Neural-network predictions for materials that may not exist.

When a cubic PrH<sub>2</sub>(111)/rhombohedral InF<sub>3</sub>(01-12) stack is calculated with ML-r²SCAN+rVV10, the interfacial dipole energy is -2.29 eV.
We ran ML-r²SCAN+rVV10 on a W(110) [Im-3m]/monoclinic Te<sub>2</sub>O<sub>5</sub>(001) stack and found that its interfacial dipole energy is -0.76 eV.
When Fm-3m PrN(100) on I-42d CuBS2(110) is calculated with ML-r²SCAN+rVV10, the interfacial dipole energy is -0.93 eV.
We ran ML-r²SCAN+rVV10 on an orthorhombic Cs<sub>2</sub>S(001)/cubic InSb(110) stack and found that its interfacial dipole energy is -2.29 eV.
When a cubic ScPtSb(110)/tetragonal Bi<sub>2</sub>O<sub>2</sub>Se(101) stack is calculated with ML-r²SCAN+rVV10, the interfacial dipole energy is 0.83 eV.
When R-3m RbTmO2(10-14) on P-31m SrSb2O6(11-20) is calculated with ML-r²SCAN+rVV10, the interfacial dipole energy is -2.55 eV.
We ran ML-r²SCAN+rVV10 on an orthorhombic LaRhO<sub>3</sub>(100)/cubic InP(110) stack and found that its interfacial dipole energy is -0.48 eV.
When a cubic C(100)/orthorhombic CaSnO<sub>3</sub>(100) stack is calculated with ML-r²SCAN+rVV10, the interfacial dipole energy is 1.84 eV.